Estimated by a model fitted to DFT

{"formula": "baddeleyite-type HfO2", "case": "B substituting for Hf immediately neighbouring one Mg atom in place of a host Hf atom", "xc": "estimated HSE06", "energy released by the reaction B_Hf(-1) + Mg_Hf(0) → B_Hf–Mg_Hf(-1) [eV]": 1.28}
{"formula": "alpha-Al2O3", "sg": "R-3c", "case": "Cd on Al's site next to Ni on Al's site", "xc": "ML-predicted HSE06", "binding energy at E_F = the conduction band's bottom [eV]": -0.83}